1. amorphous La67Ti21Co12 oxide: ML-DFT (r2SCAN) (remark: a learned potential made the glass) static dielectric constant 24
2. glassy SeS (atomic ratio Se:S = 42:58): ML-DFT (r2SCAN) (remark: a learned potential made the glass) static dielectric constant 5.8
3. amorphous Zr59Si31B10 oxide: ML-DFT (r2SCAN) (remark: a learned potential made the glass) static dielectric constant 13
4. glassy Si–Ta–Y–O (23 at.% Si, 6.6 at.% Ta, 3.3 at.% Y and 67.2 at.% O): ML-DFT (r2SCAN) (remark: a learned potential made the glass) static dielectric constant 6.6
5. glassy GeSeS (atomic ratio Ge:Se:S = 28:40:32): ML-DFT (r2SCAN) (remark: a learned potential made the glass) static dielectric constant 6.6
6. amorphous Si86B14 oxynitride with 50% N: ML-DFT (r2SCAN) (remark: a learned potential made the glass) static dielectric constant 5.8
7. glassy Te–Si–O (20 at.% Te, 13.3 at.% Si and 66.7 at.% O): ML-DFT (r2SCAN) (remark: a learned potential made the glass) static dielectric constant 12
8. glassy Hf–Si–Al–O–N (15.3 at.% Hf, 12.9 at.% Si, 12.1 at.% Al, 29.8 at.% O and 29.8 at.% N): ML-DFT (r2SCAN) (remark: a learned potential made the glass) static dielectric constant 14
9. glassy Zn–Zr–Sr–Sn–O (13.7 at.% Zn, 12.9 at.% Zr, 7.3 at.% Sr, 6.5 at.% Sn and 59.7 at.% O): ML-DFT (r2SCAN) (remark: a learned potential made the glass) static dielectric constant 17
10. glassy P–Nb–O (16.9 at.% P, 11.7 at.% Nb and 71.4 at.% O): ML-DFT (r2SCAN) (remark: a learned potential made the glass) static dielectric constant 12
11. glassy AgSiS (atomic ratio Ag:Si:S = 8:19:73): ML-DFT (r2SCAN) (remark: a learned potential made the glass) static dielectric constant 7.0
12. glassy Si–Zr–O–N (23.4 at.% Si, 13.7 at.% Zr, 40.3 at.% O and 22.6 at.% N): ML-DFT (r2SCAN) (remark: a learned potential made the glass) static dielectric constant 12
13. amorphous Al96Si4 oxynitride with 23% N: ML-DFT (r2SCAN) (remark: a learned potential made the glass) static dielectric constant 9
14. glassy GeSbTe (atomic ratio Ge:Sb:Te = 25:8:67): ML-DFT (r2SCAN) (remark: a learned potential made the glass) static dielectric constant 32
15. glassy GeAsSe (atomic ratio Ge:As:Se = 27:35:38): ML-DFT (r2SCAN) (remark: a learned potential made the glass) static dielectric constant 13
16. amorphous Al87Hf13 oxide: ML-DFT (r2SCAN) (remark: a learned potential made the glass) static dielectric constant 10
17. glassy Zn–In–Ta–O (27 at.% Zn, 9.4 at.% In, 6.4 at.% Ta and 57.2 at.% O): ML-DFT (r2SCAN) (remark: a learned potential made the glass) static dielectric constant 16
18. glassy In–Zn–Ga–O (18.6 at.% In, 11.9 at.% Zn, 11.9 at.% Ga and 57.6 at.% O): ML-DFT (r2SCAN) (remark: a learned potential made the glass) static dielectric constant 14
19. glassy Al–La–B–O (26 at.% Al, 9.2 at.% La, 4.8 at.% B and 60 at.% O): ML-DFT (r2SCAN) (remark: a learned potential made the glass) static dielectric constant 12
20. glassy Ge–In–O (21.4 at.% Ge, 14.3 at.% In and 64.3 at.% O): ML-DFT (r2SCAN) (remark: a learned potential made the glass) static dielectric constant 11
21. glassy Si–B–O–N (28.8 at.% Si, 6.3 at.% B, 60.3 at.% O and 4.5 at.% N): ML-DFT (r2SCAN) (remark: a learned potential made the glass) static dielectric constant 3.9
22. glassy Zr–Ti–Al–O (23.1 at.% Zr, 7.5 at.% Ti, 3.4 at.% Al and 66.1 at.% O): ML-DFT (r2SCAN) (remark: a learned potential made the glass) static dielectric constant 23
23. amorphous Ag37Zr28Ga19Si16 oxide: ML-DFT (r2SCAN) (remark: a learned potential made the glass) static dielectric constant 15
24. glassy Nb–W–La–O (16.4 at.% Nb, 8.7 at.% W, 3.1 at.% La and 71.8 at.% O): ML-DFT (r2SCAN) (remark: a learned potential made the glass) static dielectric constant 16